KGe2As3 [C2/c], temperature: 300
functional: ML-r2SCAN
isotopically pure average lattice thermal conductivity at 300 K (r2SCAN, BTE): 1.3 W/mK

ZrSiTe–single-layer WS₂ interface
functional: ML-r2SCAN+rVV10 with HSE06 band edges
remark: this method failed a lab check
n-type Schottky barrier: 1.1 eV

YAgSe₂ (yttrium silver selenide) [#19], substitutional Ge impurity at the Se site, at the allowed chemical potentials that minimize its formation energy
functional: ML-r2SCAN with HSE06 band edges
remark: further charges may be stable
defect formation energy at mid-gap: 3.1 eV

Ca₅Se₆Sn₂Te [#87]
functional: ML-r2SCAN+rVV10
isotopically pure average lattice thermal conductivity at 300 K (r2SCAN, BTE): 3.0 W/mK